ML-r²SCAN+rVV10 gives KGa(NH₂)₄ (space group C2/m, monoclinic) an effective hole mass along the crystallographic c axis of 4.4 m_0.